Compound & Symmetry & Theory & ε∞ \\
\hline
Ga4Sb2O9 & P-3c1 & ML-hybrid DFT (HSE06) & 4.2 \\
RaSrSe2 & Cmc2_1 & ML-DFT (r2SCAN) & 4.7 \\
RbBO2 & P21/c & ML-hybrid DFT (HSE06) & 2.3 \\
Mg16Cr7NbN24 & Pm & ML-DFT (r2SCAN) & 7.3 \\
Na2La2CrO10 & P21/m & ML-hybrid DFT (HSE06) & 3.2 \\
Pb2InI5 & I4/mcm & ML-hybrid DFT (HSE06) & 7.1 \\
Cd2LaAg5Te6 & C2/m & ML-hybrid DFT (HSE06) & 9 \\
NaTbSe2 & I4_1/amd & ML-hybrid DFT (HSE06) & 5.6 \\